Values estimated by a neural network for possibly hypothetical materials (not first-principles results).

Crystal; Symmetry; Case; Functional; Remark; Result
monoclinic Ti₂NiO₅; #15; -; ML-HSE; -; estimated electronic band gap 3.63 eV
tetragonal Cu₂ScTiS₄; #115; -; ML-r2SCAN+U; -; effective mass of holes 3.01 m_e
monoclinic LiMgFeCr₂WO₈(20-1) surface; #12; -; ML-RPBE; -; energy of adsorption of OH (GGA-RPBE) -1.07 eV
orthorhombic Cd₉Te₇Se₂(023) surface; #36; -; ML-r2SCAN+rVV10; -; surface formation energy 0.37 J m⁻²
tetragonal Na₂Mn₂O₃; #96; -; ML-r2SCAN+U; without LO-TO splitting; highest Γ-point phonon frequency 611 cm^-1
Ta3B4 on Ge(111); -; -; ML-r2SCAN with HSE06 band edges; this method failed a lab check; electron injection barrier 0.67 eV
orthorhombic Ba₂InF₇; #62; -; ML-r²SCAN; -; shear modulus 24.4 GPa
amorphous silicon tantalum strontium oxynitride (Si₀.₇₂Ta₀.₁₄Sr₀.₁₄O₁.₁₁N₀.₅₄₇); -; -; ML-r²SCAN; a learned potential made the glass; estimated energy gap including band tails 2.68 eV
triclinic SnVO₃(PO₄); #2; vanadium vacancy defect, in the growth that favours it most; ML-r2SCAN with HSE06 band edges; further charges may be stable; ΔH_f (E_F = E_VBM + E_g/2) 6.92 eV
NiSc2O4; Imma; -; ML-r²SCAN; -; formation energy -3.04 eV/atom
monoclinic HgNiRu₃O₈; #6; -; ML-r2SCAN+U; -; shear modulus 47.3 GPa
trigonal BaSrPdF₆(10-10) surface; #163; from the bulk band edges; ML-r2SCAN+U; -; ionisation energy 6.12 eV